orthorhombic Ti$_{2}$Nb$_{4}$C$_{3}$S$_{3}$ (Immm) by ML-r²SCAN+rVV10 (remark: without LO-TO splitting) → highest zone-center phonon frequency 645 cm-1
tetragonal Ni$_{14}$ZnSi (I4/mmm) by ML-DFT-r2SCAN → formation energy -0.10 eV/atom
tetragonal Zn$_{3}$Al$_{2}$C$_{2}$ (I4/mmm) by ML-DFT-r2SCAN → formation energy 0.07 eV/atom
film of Fm-3m sodium selenide (110) on F-43m HfPdSn(110) by ML-r²SCAN+rVV10 with HSE06 band edges → valence offset (film less substrate) -2.72 eV
film of Cu$_{2}$As on InGaP$_{2}$(110) by ML-DFT-r2SCAN → interface energy 0.41 J/m²
tetragonal LaPt$_{7}$Bi$_{2}$ (I4/mmm), (118) surface by ML-DFT-r2SCAN → work function 4.21 eV
orthorhombic Ca$_{2}$SiSe$_{4}$ (Pnma), F incorporated on the Se sublattice (F$_{Se}$), growth conditions giving the lowest defect formation energy by ML-r²SCAN+rVV10 with HSE06 band edges (remark: further charges may be stable) → formation energy with Fermi level in mid gap 1.63 eV
monoclinic Sr$_{2}$NiUO$_{6}$ (P2$_{1}$/c) by ML-r²SCAN+U → bulk modulus 129 GPa
triclinic C$_{8}$H$_{13}$BaCoNO$_{10}$ (P-1), at T = 300 K by ML-r²SCAN+U → isotopically pure lattice thermal conductivity 1.36 W/(m K)
hexagonal MgAgBi (P6$_{3}$/mmc) by ML-r²SCAN+rVV10 → shear modulus 11.7 GPa
amorphous 81.2HfO$_{2}$–14.6SiO$_{2}$–4.2Ta$_{2}$O$_{5}$ (mol%) by ML-r²SCAN+rVV10 (remark: a learned potential made the glass) → Young's modulus 132 GPa
monoclinic Sc$_{3}$YFe$_{4}$O$_{12}$ (Pm) by ML-r²SCAN+U → mean electron effective mass 11.4 m_e
amorphous Ti43Ta31Nb26 oxide by ML-r²SCAN with HSE06's shift (remark: a learned potential made the glass; this method failed a lab check) → estimated Tauc gap 4.17 eV
monoclinic AgCl$_{3}$ (C2/m) by ML-DFT-HSE06 → electronic permittivity 4.61
cubic spinel Zn$_{2}$SiO$_{4}$, missing O atom (v$_{O}$) by ML-DD-RSH-CAM (remark: further charges may be stable) → transition level above valence band (+1/0) 4.19 eV
monoclinic C$_{14}$H$_{8}$Se$_{2}$ (P2$_{1}$/c) by ML-r²SCAN+rVV10 → hole mass 4.2 m_e